Estimated by a model fitted to DFT

| Crystal | Functional | Interface separation energy [J/m²] |
|---|---|---|
| Fe4N(100) with a Mo3B2(100) overlayer | estimated r2SCAN+rVV10 | 5.9 |